Estimated by a model fitted to DFT

compound & theory & work of separation [J/m²] \\
\hline
ZnGeAs$_2$(110) (I-42d)/CaZrO$_3$(100) (Pnma) junction & ML-estimated r²SCAN+rVV10 & 1.2 \\